Surrogate-model predictions

* baddeleyite-type HfO2, interstitial Cu as a nearest neighbour of the W-on-Hf substitution: ML-estimated HSE06 (remark: shallow levels aren't counted) -2/-3 charge-state transition energy above the VBM 5.36 eV